Crystal; Space group; System; Theory; Result
PbGa2O4; Ama2; at 300 K; ML-r2SCAN; lattice contribution to the thermal conductivity with 100 nm grains 1.13 W/m·K
In2V2O7; #15; -; ML-r2SCAN+U; vibrational contribution to the free energy at 1000 K -231 meV per atom